Estimates, from a fitted model

At room temperature the ML-estimated bandgap of K3La0.98Ce0.02P2O8 is approximately 6.51 eV.
At room temperature the ML-estimated bandgap of HoScSe3 is approximately 1.40 eV.
At room temperature the ML-estimated bandgap of Ag3SnGa3Se8 is approximately 0.96 eV.
At room temperature the ML-estimated bandgap of As0.2V1.8O5 is approximately 1.41 eV.
At room temperature the ML-estimated bandgap of NaVSe2 (No. 160) is approximately 0.06 eV.